Calculated results with some random noise added

HfO2 (Pca21), vacant Hf site and F at a site normally held by O on neighbouring sites
functional: approximate HSE06
remark: F_O–v_Hf(+1) can rearrange into a lower defect; the host may rearrange around F_O–v_Hf(+1); the host may rearrange around F_O–v_Hf(0); F_O–v_Hf can rearrange into a lower defect
+1/0 charge-state transition energy above the VBM: 1.18 eV

wurtzite GaN, vacancy on the gallium site paired with a fluorine interstitial
functional: approximate HSE06
remark: v_Ga–F_i(-4) may not be converged; v_Ga–F_i can rearrange into a lower defect
thermodynamic charge transition level (-2/-4) from the valence band: 3.19 eV

α-Al2O3, complex of a C_O substitution and a vacant O site
functional: approximate HSE06
position of the +1/0 level above the VBM: 3.77 eV

4H-SiC, substitutional Sc on the Si sublattice beside substitutional F on the C sublattice
functional: approximate HSE06
transition level above valence band (+2/+1): 1.5 eV

bulk 2H-WS2, mobile interstitial Hf carrying total charge 0
functional: approximate HSE06
remark: In r2SCAN a form with the displaced host atom further from the guest, or the host further rearranged, lies up to 0.2 eV below the lowest compact form; If the spin changes on the way, to 2 unpaired electrons, the barrier in r2SCAN could be as low as 0.64 eV; If the spin changes on the way, to 2 unpaired electrons, the barrier in HSE06 could be as low as 0.69 eV
diffusion barrier (within the (0 0 1) plane): 0.96 eV

wurtzite AlN, interstitial H beside a missing Al atom
functional: approximate HSE06
transition level below conduction band (0/-1): 3.88 eV

HfZrO4 (Pc), O_i-O_i pair, an ordered alloy
functional: approximate HSE06
remark: O_i–O_i(-4) may not be converged
ε(0/-4) referenced to the valence band edge: 2.32 eV

silicon, nearest-neighbour pair of the F interstitial and one Sn atom in place of a host Si atom
functional: approximate HSE06
+1/-1 level, VBM-referenced: 0.51 eV

diamond, nearest-neighbor pair of a Si_C substitution and a N_C substitution
functional: approximate HSE06
0/-1 ionization level above the VBM: 4.15 eV

bixbyite In2O3, +5 state of diffusing Sb interstitials
functional: approximate r2SCAN
remark: In r2SCAN a form with the displaced host atom further from the guest, or the host further rearranged, lies up to 1.4 eV below the lowest compact form
migration barrier (in all three dimensions): 2.03 eV

α-quartz SiO2 (P3221), complex of gallium substituting for silicon and a Zr_Si substitution
functional: approximate HSE06
remark: the host may rearrange around Ga_Si–Zr_Si(+1)
energy of the +1/0 transition above the valence band top: 0.73 eV

zinc-blende CdTe, As substituting for Te immediately neighbouring Ag substituting for Cd
functional: approximate HSE06
thermodynamic charge transition level (-1/-2) from the valence band: 1.2 eV

β-Ga2O3, one Mg atom in place of a host Ga atom paired with the Ca-on-Ga substitution at nearest-neighbour distance
functional: approximate HSE06
ε(0/-1) referenced to the valence band edge: 0.65 eV

bixbyite Sc2O3, nearest-neighbor pair of an extra, interstitial hydrogen atom and silicon in place of one scandium atom
functional: approximate HSE06
binding energy (positive if they attract) (Si_Sc(-1) + H_i(-1) → Si_Sc–H_i(-2)): -0.47 eV

bixbyite Y2O3, Si substituting for Y in the first coordination shell of an interstitial O atom
functional: approximate HSE06
association energy for Si_Y(-1) + O_i(-2) → Si_Y–O_i(-3): -0.66 eV

monoclinic ZrO2 (P21/c), first-neighbour pair formed by a single Cl atom replacing O and the Sr-on-Zr substitution
functional: approximate HSE06
remark: the host may rearrange around Cl_O(+3); the host may rearrange around Sr_Zr(0)
complex binding energy, Cl_O(+3) + Sr_Zr(0) + h⁺ → Cl_O–Sr_Zr(+4): 1.45 eV